Surrogate-model predictions

[estimated r2SCAN] ZrO2, Pd_i in the +4 charge state, tetragonal: rate-limiting migration barrier = 2.39 eV
[ML-r2SCAN] ZnS [F-43m], interstitial Ge diffusion, zinc-blende, charge +2: migration barrier = 0.96 eV
[surrogate r2SCAN] In2O3, Re_In + V_In complex with charge -4, bixbyite: diffusion barrier = 2.57 eV
[surrogate HSE06] SiC, Ti interstitial in charge state +4, 4H: migration barrier = 2.49 eV
[surrogate HSE06] CaF2, Ta interstitial with charge +2, fluorite-type: migration energy = 2.15 eV
[ML-r2SCAN] orthorhombic Si2N2O, diffusing In interstitials in the +3 charge state: diffusion barrier = 0.94 eV
[surrogate r2SCAN] TiO2 [P42/mnm], interstitial molybdenum diffusion, rutile, charge +3: migration barrier = 1.79 eV
[surrogate r2SCAN] fcc Ag, vacancy-mediated Sr_Ag (V_Ag partner): hopping barrier for long-range diffusion = 0.98 eV
[estimated HSE06] CdTe, Ru_i, q = +4, zinc-blende: migration enthalpy = 1.27 eV
[surrogate r2SCAN] wurtzite AlN, -5 state of Li_Al–V_Al pair: migration barrier = 2.12 eV